Machine-learning estimates, not calculations

{"compound": "wurtzite AlN", "space_group": "P63mc", "system": "Si on Al's site next to interstitial Na", "method": "ML-estimated DFT-HSE06", "binding energy E_b (isolated defects minus complex) for Si_{Al}^1- + Na_{i}^1+ ⇌ (Si_{Al}-Na_{i})^0 [eV]": 1.47}